Predictions of a model fitted to DFT for possibly hypothetical materials

glassy TeO2–HfO2 (75 mol% TeO2, 25 mol% HfO2); ML-r²SCAN+rVV10 (remark: a learned potential made the glass); Young modulus: 55 GPa